formula, space group, functional, valence-band separation Ev1 − Ev2 [eV]
Ba₃Sc₂HfO₈, "P4/mmm, no. 123", ML-DFT (r2SCAN), 0.00
Hg9H13NO3, P-1, ML-r2SCAN+rVV10, 0.38
Ge21H16FN, P-1, ML-r2SCAN+rVV10, 0.04
RbPaO2S, P1, ML-DFT (r2SCAN), 0.19
S₁₄H₉Cl₃N₂, "P1̄, no. 2", ML-r2SCAN+rVV10, 0.01
Rb8Ti3RuI4Br20, Cm, ML-r2SCAN+rVV10, 0.11
B₁₉H₃₄C₁₉N₆, "P1̄, no. 2", ML-r2SCAN+rVV10, 0.12
In2Al3As5, P-1, ML-DFT (r2SCAN), 0.01
Zn₃Te₂S₉, "P6₃/mmc, no. 194", ML-DFT (r2SCAN), 0.00
Ag₂HgAlF₇, "Imma, no. 74", ML-DFT (r2SCAN), 0.00
C₁₈H₂₆N₄O₁₀Se₂, "P1̄, no. 2", ML-r2SCAN+rVV10, 0.16
Be13C5N2, Cm, ML-DFT (r2SCAN), 0.04